Properties predicted by machine learning for possibly hypothetical materials

## NaCrGeSe3 [P21/m]
ML-HSE06 results
predicted E_gap: 1.2 eV